Estimated by a model fitted to DFT

Calculations on Fm-3m Al(110) on P4132 Ta3Al2C(100) with ML-r2SCAN+rVV10 yield a work of separation of 3.51 J/m².
With ML-r2SCAN+rVV10, we obtain for tetragonal Mo5Si3(110) on trigonal SiTe2(0001) a work of separation of 2.61 J/m².